Task: estimate the ML-r2SCAN result for a Nb4N5/4H-SiC(0001) Schottky junction.
Answer: interface energy 0.65 J/m²